Estimated by a model fitted to DFT

Sr(001) on a CaWO$_{4}$(001) substrate by surrogate r²SCAN+rVV10 (remark: this method failed a lab check: a work of adhesion's change between two substrates) → W$_{sep}$ 0.96 J m⁻²
film of WC(10-10) (P-6m2) on CsGeI$_{3}$(11-20) (R3m) by surrogate r²SCAN+rVV10 (remark: this method failed a lab check: work of separation) → W$_{sep}$ 0.43 J m⁻²
film of Fe$_{2}$B(001) (I4/mcm) on Sc$_{4}$C$_{3}$(100) (I-43d) by surrogate r²SCAN+rVV10 (remark: this method failed a lab check: work of separation) → W$_{sep}$ 3.1 J m⁻²
film of Fe(100) (Im-3m) on NiB(010) (Cmcm) by surrogate r²SCAN+rVV10 → W$_{sep}$ 4.87 J m⁻²
film of BaSnO$_{3}$(110) (Pm-3m) on ScF$_{3}$(100) (Pm-3m) by surrogate r²SCAN+rVV10 → W$_{sep}$ 1.9 J m⁻²
film of Ni$_{3}$C(01-12) (R-3c) on Ti$_{2}$O$_{3}$(0001) (R-3c) by surrogate r²SCAN+rVV10 → W$_{sep}$ 3.24 J m⁻²
film of MgB$_{2}$(10-10) (P6/mmm) on Mo$_{5}$Si$_{3}$(110) (I4/mcm) by surrogate r²SCAN+rVV10 → W$_{sep}$ 4.48 J m⁻²
film of YH$_{2}$(111) (Fm-3m) on MgI$_{2}$(0001) (P-3m1) by surrogate r²SCAN+rVV10 (remark: this method failed a lab check: work of separation) → W$_{sep}$ 0.21 J m⁻²
film of Ti$_{3}$AlC(111) (Pm-3m) on SrMg$_{2}$As$_{2}$(0001) (P-3m1) by surrogate r²SCAN+rVV10 (remark: this method failed a lab check: work of separation) → W$_{sep}$ 1.52 J m⁻²
Pm-3m ErMg(100) on P-1 HfZrO4(001) [baddeleyite (001)] by surrogate r²SCAN+rVV10 (remark: this method failed a lab check: work of separation) → W$_{sep}$ 3.08 J m⁻²
film of Ti$_{2}$Se(010) (Pnnm) on BAs(111)B (F-43m) by surrogate r²SCAN+rVV10 (remark: this method failed a lab check: work of separation) → W$_{sep}$ 2.54 J m⁻²
film of Nb$_{3}$Te$_{4}$(10-10) (P6$_{3}$/m) on BeSe(110) (F-43m) by surrogate r²SCAN+rVV10 (remark: this method failed a lab check: work of separation) → W$_{sep}$ 1.01 J m⁻²
Fm-3m Ag(111) on R-3m NaInS2(10-14) by surrogate r²SCAN+rVV10 (remark: this method failed a lab check: work of separation) → W$_{sep}$ 0.7 J m⁻²
film of Sn(110) (I4$_{1}$/amd) on Al$_{4}$C$_{3}$(0001) (R-3m) by surrogate r²SCAN+rVV10 (remark: this method failed a lab check: work of separation) → W$_{sep}$ 0.59 J m⁻²
film of Cu(100) (Fm-3m) on TiGe$_{2}$(001) (Fddd) by surrogate r²SCAN+rVV10 → W$_{sep}$ 2.87 J m⁻²
film of V$_{2}$B$_{3}$(010) (Cmcm) on ZrGe$_{2}$(010) (Cmcm) by surrogate r²SCAN+rVV10 → W$_{sep}$ 4.12 J m⁻²
film of PdCoO$_{2}$(0001) (R-3m) on BaMg$_{2}$Bi$_{2}$(0001) (P-3m1) by surrogate r²SCAN+rVV10 (remark: this method failed a lab check: work of separation) → W$_{sep}$ 2.84 J m⁻²
P63mc CdSe(0001)B on R-3m RbLaS2(0001) by surrogate r²SCAN+rVV10 → W$_{sep}$ 0.6 J m⁻²
CoAl(110) on a β-silicon nitride-type Si$_{3}$N$_{4}$(10−10) substrate by surrogate r²SCAN+rVV10 (remark: this method failed its lab check) → W$_{sep}$ 2.11 J m⁻²
film of Ta$_{2}$N(10-10) (P-31m) on ScPd$_{3}$(100) (Pm-3m) by surrogate r²SCAN+rVV10 → W$_{sep}$ 3.74 J m⁻²
C2/m Nb6C5(11-1) on P-31m SrSb2O6(11-20) by surrogate r²SCAN+rVV10 (remark: this method failed a lab check: work of separation) → W$_{sep}$ 3.72 J m⁻²
film of Mo$_{2}$N(001) (I4$_{1}$/amd) on GaAs(110) (F-43m) by surrogate r²SCAN+rVV10 (remark: this method failed a lab check: work of separation) → W$_{sep}$ 1.79 J m⁻²
film of NbPd$_{3}$(112) (I4/mmm) on TaTe$_{2}$(20-1) (C2/m) by surrogate r²SCAN+rVV10 → W$_{sep}$ 1.49 J m⁻²
film of KZnF$_{3}$(110) (Pm-3m) on Na$_{2}$Te(110) (Fm-3m) by surrogate r²SCAN+rVV10 → W$_{sep}$ 0.86 J m⁻²
film of PbI$_{2}$(0001) (P6$_{3}$mc) [4H polytype] on BaMoO$_{4}$(001) (I4$_{1}$/a) by surrogate r²SCAN+rVV10 → W$_{sep}$ 0.25 J m⁻²
Cu(111) on a Ga-terminated Ti$_{2}$GaC(0001) substrate by surrogate r²SCAN+rVV10 (remark: this method has passed no lab check, and failed one on pairs that react) → W$_{sep}$ 3.08 J m⁻²
film of LaYO$_{3}$(100) (Pnma) on Ca$_{3}$WO$_{6}$(001) (P2$_{1}$/c) by surrogate r²SCAN+rVV10 → W$_{sep}$ 1.44 J m⁻²
Im-3m Fe(110) on Pna21 CdP2(110) by surrogate r²SCAN+rVV10 (remark: this method failed a lab check: work of separation) → W$_{sep}$ 2.42 J m⁻²
film of TiSi$_{2}$(021) (Cmcm) on Na(110) (Im-3m) by surrogate r²SCAN+rVV10 → W$_{sep}$ 1.37 J m⁻²
film of NiB(111) (Cmcm) on NbRu(101) (P4/mmm) by surrogate r²SCAN+rVV10 → W$_{sep}$ 4.51 J m⁻²
film of VIr$_{3}$(110) (Pm-3m) on Ti$_{2}$AlC(0001) (P6$_{3}$/mmc) by surrogate r²SCAN+rVV10 → W$_{sep}$ 6.03 J m⁻²
film of Sr(0001) (P6$_{3}$/mmc) on HfSe$_{2}$(0001) (P-3m1) by surrogate r²SCAN+rVV10 (remark: this method failed a lab check: work of separation) → W$_{sep}$ 1.32 J m⁻²